Surrogate-model predictions

2H-moly disulfide, Si substituting for S adjacent to a Mo vacancy defect by ML-predicted DFT-HSE06 (remark: shallow levels aren't counted) → charge-state transition level (-/2-) under the CBM 0.44 eV
cassiterite (tin(IV) oxide), Mo substituting for Sn adjacent to a Be interstitial by estimated DFT-HSE06 (remark: shallow levels aren't counted) → charge-state transition level (2+/+) under the CBM 0.05 eV
α-aluminum(III) oxide [#167], La substituting for Al adjacent to Sr substituting for Al by surrogate DFT-HSE06 (remark: shallow levels aren't counted) → charge-state transition level (2+/+) under the CBM 7.67 eV
zinc blende indium monophosphide, Ga substituting for P adjacent to a Cr interstitial by estimated DFT-HSE06 (remark: shallow levels aren't counted) → charge-state transition level (0/-) under the CBM 0.06 eV
A-type lanthanum sesquioxide, As substituting for O adjacent to S substituting for O by ML-predicted DFT-HSE06 (remark: shallow levels aren't counted) → charge-state transition level (-/2-) under the CBM 0.01 eV
monoclinic hafnium(IV) oxide [#14], Ca substituting for Hf adjacent to K substituting for Hf by ML-DFT-HSE06 (remark: shallow levels aren't counted) → charge-state transition level (-/3-) under the CBM 4 eV
ordered Hf0.5Zr0.5O2 [#7], Ga substituting for Hf adjacent to a H interstitial, chemically ordered alloy by estimated DFT-HSE06 (remark: shallow levels aren't counted) → charge-state transition level (0/2-) under the CBM 1.35 eV
2H-aluminium nitride, Li substituting for Al adjacent to Se substituting for N by surrogate DFT-HSE06 (remark: shallow levels aren't counted) → charge-state transition level (+/-) under the CBM 4.01 eV
tetragonal strontium titanium trioxide, W substituting for Sr adjacent to a C interstitial by ML-predicted DFT-HSE06 (remark: shallow levels aren't counted) → charge-state transition level (5+/4+) under the CBM 1.44 eV
hafnon (hafnium(IV) silicate), C substituting for O adjacent to Fe substituting for Hf by ML-predicted DFT-HSE06 (remark: shallow levels aren't counted) → charge-state transition level (2-/3-) under the CBM 2.43 eV
α-quartz GeO2 [P3121], In on Ge's site next to interstitial Cr by ML-estimated DFT-HSE06 (remark: shallow levels aren't counted) → donor ionization energy (+/0) 1.53 eV
zircon-type ZrSiO4, Li substituting for Si adjacent to a Cu interstitial by ML-estimated DFT-HSE06 (remark: shallow levels aren't counted) → charge-state transition level (3+/2+) under the CBM 6.44 eV
β-gallium sesquioxide [#12], Al substituting for Ga adjacent to Fe substituting for Ga by surrogate DFT-HSE06 (remark: shallow levels aren't counted) → charge-state transition level (0/-) under the CBM 0.4 eV
bixbyite diindium trioxide [#206], Na substituting for In adjacent to Ti substituting for In by surrogate DFT-HSE06 (remark: shallow levels aren't counted) → charge-state transition level (0/-) under the CBM 1.87 eV